crystal  symmetry  method  remark  ω_max(Γ) [cm-1]
Ni2ZrHfCa2Ge2O12  I222  ML-r2SCAN meta-GGA  without LO-TO splitting  813
Sr2Sn3O8 (strontium tin oxide)  P63mc  ML-r2SCAN meta-GGA  without LO-TO splitting  638
PbS2 (lead sulfide)  Pa-3  ML-r2SCAN meta-GGA  without LO-TO splitting  479
intermetallic FePd5Pt2  Pbam  ML-r2SCAN meta-GGA  without LO-TO splitting  230
Cs3CoCl5  I4/mcm  ML-r2SCAN+U+rVV10  without LO-TO splitting  317
P4GeSb2Se  I-42m  ML-r2SCAN meta-GGA  without LO-TO splitting  394
BaGd2O4  Pnma  ML-r2SCAN meta-GGA  without LO-TO splitting  561
BaRa2As2O8  R-3  ML-HSE06 hybrid DFT  without LO-TO splitting  854
RuCaSbO6  P312  ML-r2SCAN meta-GGA  without LO-TO splitting  690
Ba3CuTiWO9  P3m1  ML-r2SCANh  without LO-TO splitting  842
InCrNbO7 (indium chromium niobium oxide)  Pca21  ML-r2SCAN+rVV10  without LO-TO splitting  1025
RbCoHfS3  P21/m  ML-r2SCAN meta-GGA  without LO-TO splitting  361
SnK3S2N5O7  P21/c  ML-r2SCAN meta-GGA  without LO-TO splitting  1610
ordered BeTe0.25Se0.75  I-42m  ML-r2SCAN+rVV10  without LO-TO splitting  577
Ga2InNa2K4H12  P-1  ML-r2SCAN meta-GGA  without LO-TO splitting  1817
Na3SmP2 (sodium samarium phosphide)  Ibam  ML-HSE06 hybrid DFT  without LO-TO splitting  312
TiCaTeO6  Pna21  ML-r2SCAN meta-GGA  without LO-TO splitting  817
Ba3ZnRhO6 (barium zinc rhodium oxide)  R-3c  ML-r2SCAN meta-GGA  without LO-TO splitting  590
CsErS2 (cesium erbium sulfide)  R-3m  ML-r2SCAN+rVV10  without LO-TO splitting  282
Sm3InP (samarium indium phosphide)  Imm2  ML-r2SCAN meta-GGA  without LO-TO splitting  262
Ca3BN3  P4/mmm  ML-r2SCAN meta-GGA  without LO-TO splitting  1718
CdAgLiSiS4  I-4  ML-r2SCAN meta-GGA  without LO-TO splitting  508
Sr3SiO5  I4/mcm  ML-r2SCAN0  without LO-TO splitting  975
Mn2CrTe6 (manganese chromium telluride)  C2/m  ML-r2SCAN+rVV10  without LO-TO splitting  235
intermetallic TiIr3  Pm-3m  ML-r2SCAN meta-GGA  without LO-TO splitting  217
W8Sb16O47S  P1  ML-r2SCAN meta-GGA  without LO-TO splitting  1005
Fe8Bi3P4SeO26  P1  ML-r2SCAN+U  without LO-TO splitting  1073
Pd6O11 (palladium oxide)  Pmm2  ML-r2SCAN meta-GGA  without LO-TO splitting  666
Ba4Mn3S10B  P63  ML-r2SCAN+U  without LO-TO splitting  871
Ca4As2O  I4/mmm  ML-r2SCAN+rVV10  without LO-TO splitting  423
HgNiI2Cl2  C2  ML-r2SCAN+U+rVV10  without LO-TO splitting  258
CaLaON  Pbcm  ML-r2SCANh  without LO-TO splitting  530